README: all listed values are machine-learned estimates of what the stated method would give and should not be cited as calculations or measurements. Some random noise has been added.

The ML-predicted DFT-HSE06 binding energy of the complex (> 0 is attractive) for neutral pair from neutral constituents for interstitial C next to interstitial Ru in hexagonal La2O3 (P-3m1) is 3.9 eV.
[ML-predicted DFT-HSE06] The binding energy (positive if they attract) (between neutral defects) for the yttrium–nickel complex (Y_{Si}–Niᵢ) in Si-I is 2.01 eV.
For interstitial hafnium in the interfacial region of Al (fcc)/Si(100) (remark: an idealized interface), we find the ML-predicted DFT-r2SCAN segregation energy (best interface site versus semiconductor bulk, negative values favour pile-up) to be -2.43 eV.
Within ML-predicted DFT-HSE06, the binding energy (positive if they attract) (between neutral defects) for the complex formed by a Hf-on-Al substitution and a F-on-O substitution (Hf_Al–F_O) in corundum (Al2O3) comes to 0.2 eV.
